These calculated values have been blurred a little, so none is exact

We ran approximate DFT-HSE06 on a hydrogen–hydrogen defect pair (H$_{i}$–H$_{i}$) in 4H-silicon carbide (space group No. 186) and found that its trap level E$_{t}$ − E$_{v}$ (0/2+) is 0.25 eV. When As on Si's site in α-quartz SiO2 (space group P3221) is calculated with approximate DFT-HSE06, the trap level E$_{t}$ − E$_{v}$ (-/+) is 4.48 eV.